Machine-learning estimates, not calculations

fcc Pd (110) on tetragonal Ta3B2 (110)
functional: ML-predicted r2SCAN+rVV10
ideal work of separation (W_sep): 5.2 J/m²

fcc Cu (100) on η′-Cu6Sn5 (100)
functional: ML-predicted r2SCAN+rVV10
ideal work of separation (W_sep): 2.5 J/m²

hexagonal NbSi2 (0001) on cubic SrMg (110)
functional: ML-predicted r2SCAN+rVV10
ideal work of separation (W_sep): 2 J/m²

Fm-3m ScSe(100) on Fm-3m Ir(111)
functional: ML-predicted r2SCAN+rVV10
ideal work of separation (W_sep): 3 J/m²

interface between NiAl (110) and Mo2C (110)
functional: ML-predicted r2SCAN+rVV10
remark: this method has passed no lab check, and failed one on pairs that react
separation work: 3.4 J/m²

rutile IrO2 (110) on cubic BaNbO3 (100)
functional: ML-predicted r2SCAN+rVV10
ideal work of separation (W_sep): 3.3 J/m²

hexagonal WC (11-20) on orthorhombic Li2PdO2 (011)
functional: ML-predicted r2SCAN+rVV10
remark: this method failed a lab check: work of separation
ideal work of separation (W_sep): 1.3 J/m²

orthorhombic ZrSi (010) on tetragonal Na2HgO2 (001)
functional: ML-predicted r2SCAN+rVV10
remark: this method failed a lab check: work of separation
ideal work of separation (W_sep): 0.4 J/m²

cubic RuAl (100) on tetragonal Ti5Se4 (100)
functional: ML-predicted r2SCAN+rVV10
ideal work of separation (W_sep): 3.7 J/m²

Hf(0001) on NaTaO3(001) (orthorhombic perovskite structure)
functional: ML-predicted r2SCAN+rVV10
remark: this method failed a lab check: a work of adhesion's change between two substrates
separation work: 2.4 J/m²

Fm-3m NdN(100) on Fm-3m NaI(100)
functional: ML-predicted r2SCAN+rVV10
ideal work of separation (W_sep): 0.4 J/m²

β-Mo2N (001) on cubic ZrRu (110)
functional: ML-predicted r2SCAN+rVV10
ideal work of separation (W_sep): 3.7 J/m²